Machine-learning estimates, not calculations

ML-HSE06 run on monoclinic HfO2 (#14), Zr on the Hf site paired with vanadium in an interstitial position (remark: shallow levels aren't counted) finished: transition level above valence band (+3/+2) = 2.46 eV